Within ML-r²SCAN+rVV10, a (11-20) slab of Al5Zn (space group No. 191) is found to have a surface energy σ of 0.97 J/m2.
H(i) in SnSe (tin(II) selenide) (space group No. 63) was studied in an ML model of the study of a defect (r²SCAN+rVV10, against HSE06's band edges) (remark: further charges may be stable), where its E_form (mid-gap Fermi level, growth conditions favoring the defect) equals 1.56 eV.
K7Na7Ta2O12 (space group P31m) was studied in ML-r²SCANh (remark: without LO-TO splitting), where its ω_max(Γ) equals 758 cm⁻¹.
H12O4P12Ta2 (space group No. 2) was studied in ML-r²SCAN+rVV10, where its hole effective mass mp* equals 3.9 m_e.